Machine-learning estimates, not calculations

cubic Au(110)/cubic AlSb(110) | ML-estimated r²SCAN+rVV10 (remark: this method failed a lab check: work of separation) | interface separation energy 1.62 J/m²